Surrogate-model predictions

Crystal, Theory, Remark, Work of separation [J/m²]
HoRh(100) (Pm-3m) on a La2BiO2(103) (I4/mmm) substrate, ML-r2SCAN+rVV10, -, 2.25
CuAu3(100) (Pm-3m) on a KH(100) (Fm-3m) substrate, ML-r2SCAN+rVV10, this method failed a lab check: work of separation, 1.15
P63/mcm Y5Si3(0001) on P6/mmm ZrB2(0001), ML-r2SCAN+rVV10, -, 3.66
Ti3O(0001) (P-31c) on a NbGa3(001) (I4/mmm) substrate, ML-r2SCAN+rVV10, -, 4.2
SnS(100) (Pnma) on a BeO(10-10) (P63mc) substrate, ML-r2SCAN+rVV10, -, 0.47
P21/c MoO2(100) on Pm-3m TmAu(111), ML-r2SCAN+rVV10, -, 2.72
TaAs(001) (I41md) on a LiTa3O8(110) (C2/c) substrate, ML-r2SCAN+rVV10, this method failed a lab check: work of separation, 0.62
PbS(100) (Fm-3m) on a Li2S(111) (Fm-3m) substrate, ML-r2SCAN+rVV10, -, 0.33